compound; functional; remark; result
melt-quenched amorphous Nb0.24Sb0.37Te0.27Se0.12; ML-r2SCAN with HSE06's shift; "a learned potential made the glass; this method failed a lab check"; predicted Tauc gap 1.1 eV
LaTe on In2AsP(001); ML-r2SCAN with HSE06 band edges; this method failed a lab check; electron barrier -0.2 eV